Surrogate-model predictions

YIr2(110) [Fd-3m] on top of LaPd3(110) [Pm-3m] was studied in ML-estimated r2SCAN+rVV10, where its work of separation equals 3.74 J/m².